Tl2RhAuI4Br12 (C2/m) by ML-r2SCAN+rVV10 -> mean electron mass 1.20 m_e
monolayer MoSSe (Se side down)/HfSiS interface by ML-r2SCAN+rVV10 -> unrelaxed work of separation 0.30 J/m²
(V,W)Ox-inserted amorphous SiO2/HfO2 (inserted cations: 50% V, 50% W) by ML-r2SCAN (remark: a learned potential made the glass; this method failed a lab check; the HfO2 is largely crystalline) -> threshold shift -0.216 V
Pr2Ru3Ge5 (Pmm2) by ML-r2SCAN (remark: 4f levels left out) -> predicted band gap 0.00 eV
amorphous Ti0.54Y0.46Ox by ML-r2SCAN with HSE06's shift (remark: a learned potential made the glass; this method failed a lab check) -> predicted Tauc gap 4.35 eV
Cu2Mn3Se4 (Pna21), Se migration by the interstitial mechanism, path: the easiest by ML-HSE06 on a learned potential's paths -> migration barrier 0.45 eV
amorphous Zr0.47La0.25Hf0.16Ta0.12Ox by ML-r2SCAN+rVV10 (remark: a learned potential made the glass) -> Young's modulus 116 GPa
CrNi9Ge19Te (101) surface (Pm) by ML-RPBE -> adsorption energy of OH by RPBE -0.24 eV
CaHfO3 on top of Ge by ML-r2SCAN with hybrid band edges (remark: a learned potential made the glass; this method failed a lab check) -> electron barrier 2.76 eV
rhombohedral NiS (02-21)/orthorhombic BaMgF4 (010) junction by ML-r2SCAN+rVV10 (remark: this method failed a lab check) -> work of separation 0.32 J/m²
Sc7ZnI9O7 (P-1) by ML-r2SCAN+rVV10 -> hole mass 0.92 m_e
Sr4BaO5 (I4/m), F on O's site, in the growth that favours it most by ML-r2SCAN with HSE06 band edges (remark: further charges may be stable) -> formation energy with Fermi level in mid gap -1.13 eV
Ta2WZn (P4/mmm) by ML-r2SCAN -> energy of formation -0.05 eV/atom
Mo5Fe (Cmmm), (001) surface by ML-r2SCAN -> adsorption energy of CO by r2SCAN -2.32 eV
amorphous As76Ta18Al6 oxynitride with 19% N by ML-r2SCAN (remark: a learned potential made the glass) -> formation energy -1.85 eV/atom
KBi4Cu3S8O32 (013) surface (P-1) by ML-r2SCAN -> surface energy 0.32 J/m2
Ca4Si24Ag2Ir3 (C2/m) by ML-r2SCAN -> energy of formation -0.28 eV/atom
PbBi2CeSi3O12 (100) surface (P213) by ML-r2SCAN -> ionization energy 6.36 eV
amorphous magnesium silicon titanium oxynitride (Mg0.55Si0.37Ti0.08O1.204N0.164) by ML-r2SCAN (remark: a learned potential made the glass) -> formation energy -2.71 eV/atom
Si2CO2 (Pnma) by ML-r2SCAN+rVV10 (remark: without LO-TO splitting) -> top optical phonon 1149 cm-1
chalcopyrite AuInSe2, Se vacancy by ML-HSE06 (remark: further charges may be stable) -> transition level above valence band (0/-1) 0.39 eV
Y3NbV4Ga4 (R3m) by ML-r2SCAN -> predicted band gap 0.00 eV
In3V gate electrode on ZrO2 by ML-r2SCAN (remark: a learned potential made the glass; this method failed a lab check) -> effective work function 4.01 eV
Cd (0001)/MoC (10−10) (tungsten carbide type) interface by ML-r2SCAN+rVV10 (remark: this method failed a lab check) -> work of separation 1.70 J/m²
KMnP3O9 (R3) by ML-r2SCAN+U and HSE06 -> electronic permittivity 2.38
amorphous Ta0.47Si0.27Al0.26Ox by ML-r2SCAN (remark: a learned potential made the glass) -> formation energy -2.97 eV/atom
Tl2GeS3 (P-1), Ge vacancy by ML-r2SCAN+rVV10 with HSE06 band edges (remark: further charges may be stable) -> transition level above valence band (+1/0) 0.47 eV
Mg23SnN16 (P1) by ML-r2SCAN -> energy of formation -0.81 eV/atom
SrZn2N2 (P-3m1), Zn and Sr on each other's sites, charge: 0 by ML-r2SCAN -> energy to exchange two nearby atoms 3.43 eV
Cs2SrYbAs2 (P-4m2) by ML-HSE06 -> predicted band gap 1.51 eV
Sc (0001)/TaSi2 (0001) (C40 type) interface by ML-r2SCAN+rVV10 (remark: this method failed a lab check) -> work of separation 3.91 J/m²
ZrIn (Cmcm), In and Zr on each other's sites, charge: 0 by ML-r2SCAN -> energy to exchange two nearby atoms 2.02 eV